ML-r²SCAN gives K in Ir at 600 K a free energy of segregation to grain boundaries of -2.12 eV.

ML-r²SCAN predicts that Mo in hcp Co at 900 K has a free energy of segregation to grain boundaries of -0.25 eV.

ML-r²SCAN gives Al in Pd at 750 K a free energy of segregation to grain boundaries of -0.16 eV.

ML-r²SCAN predicts that the Mg impurity in Ag at T = 850 K has a free energy of segregation to grain boundaries of -0.13 eV.